Surrogate-model predictions

1. P4/mmm MnPt(101) on P63/mmc Ti3Al(10-10): ML-predicted r2SCAN+rVV10 work of separation 4.23 J/m²
2. HfSiS (001) deposited on MgCu2 (111): ML-predicted r2SCAN+rVV10 work of separation 1.2 J/m²
3. Co(0001) on TaN(11−20) (ε-TaN structure): ML-predicted r2SCAN+rVV10 (remark: this method has passed no lab check, and failed one on pairs that react) work of separation 2.85 J/m²
4. Pnma Nb2C(201) on P42/mnm SnO2(100): ML-predicted r2SCAN+rVV10 (remark: this method failed a lab check: work of separation) work of separation 3.48 J/m²
5. HoTe (100) deposited on TaB2 (0001): ML-predicted r2SCAN+rVV10 work of separation 2.3 J/m²
6. PdF4 (100) deposited on HfS2 (0001): ML-predicted r2SCAN+rVV10 work of separation 0.44 J/m²
7. Al (111) deposited on RbH (110): ML-predicted r2SCAN+rVV10 (remark: this method failed a lab check: work of separation) work of separation 0.59 J/m²
8. Gd2BiO2 (001) deposited on Ni2B (101): ML-predicted r2SCAN+rVV10 work of separation 2.83 J/m²
9. c-BN (111)B deposited on MgMoN2 (10-10): ML-predicted r2SCAN+rVV10 work of separation 1.93 J/m²
10. PtGe (001) deposited on Cr (110): ML-predicted r2SCAN+rVV10 work of separation 3.23 J/m²
11. Zr3AlN (001) deposited on CaMg2As2 (0001): ML-predicted r2SCAN+rVV10 (remark: this method failed a lab check: work of separation) work of separation 1.43 J/m²
12. Fm-3m Al(111) on Pm-3n Nb3Te(111): ML-predicted r2SCAN+rVV10 work of separation 3.27 J/m²
13. LaCd (111) deposited on Zn (0001): ML-predicted r2SCAN+rVV10 work of separation 1.9 J/m²
14. ScSb (100) deposited on Cs2O (0001): ML-predicted r2SCAN+rVV10 (remark: this method failed a lab check: work of separation) work of separation 0.47 J/m²
15. Fd-3m LaNi2(111) on Cmcm YGe(001): ML-predicted r2SCAN+rVV10 work of separation 1.91 J/m²
16. MoSi2 (110) deposited on PdHg (101): ML-predicted r2SCAN+rVV10 work of separation 2.41 J/m²
17. NbO (110) deposited on KBr (100): ML-predicted r2SCAN+rVV10 (remark: this method failed a lab check: work of separation) work of separation 0.44 J/m²
18. Yb3Si5 (10-11) deposited on CaMg2Bi2 (0001): ML-predicted r2SCAN+rVV10 (remark: this method failed a lab check: work of separation) work of separation 1.19 J/m²
19. TiSe (10-10) deposited on Al (111): ML-predicted r2SCAN+rVV10 work of separation 1 J/m²
20. Zr2InN (0001) deposited on Ba2NF (0001): ML-predicted r2SCAN+rVV10 (remark: this method failed a lab check: work of separation) work of separation 1.34 J/m²
21. NbAs (001) deposited on Hf3Ge (100): ML-predicted r2SCAN+rVV10 work of separation 4.1 J/m²
22. NbRu (101) deposited on LiC (011): ML-predicted r2SCAN+rVV10 (remark: this method failed a lab check: work of separation) work of separation 2.09 J/m²
23. LiH (100) deposited on IrP3 (100): ML-predicted r2SCAN+rVV10 work of separation 0.47 J/m²
24. LaSn3 (100) deposited on AlF3 (10-14): ML-predicted r2SCAN+rVV10 (remark: this method failed a lab check: work of separation) work of separation 0.88 J/m²
25. Ta2AlC (0001) deposited on TiAl (101): ML-predicted r2SCAN+rVV10 work of separation 4.64 J/m²
26. ScB2 (0001) deposited on Nb (110): ML-predicted r2SCAN+rVV10 work of separation 7.36 J/m²
27. Fd-3m C(100) on Cmc21 K2Se3(010): ML-predicted r2SCAN+rVV10 work of separation 2.6 J/m²
28. Rh (111)–GaPO4 (01−12) interface: ML-predicted r2SCAN+rVV10 (remark: this method failed a lab check: a work of adhesion's change between two substrates) work of separation 1.18 J/m²
29. CuAu (110) deposited on ZnGeN2 (100): ML-predicted r2SCAN+rVV10 (remark: this method failed a lab check: work of separation) work of separation 1.96 J/m²
30. C2/m Ta2Te3(20-1) on P42/mnm MoO2(100): ML-predicted r2SCAN+rVV10 work of separation 0.35 J/m²
31. Sc2O2S (0001) deposited on MgO (100): ML-predicted r2SCAN+rVV10 work of separation 0.89 J/m²
32. YRh2 (110) deposited on ZrSi2 (021): ML-predicted r2SCAN+rVV10 work of separation 3.82 J/m²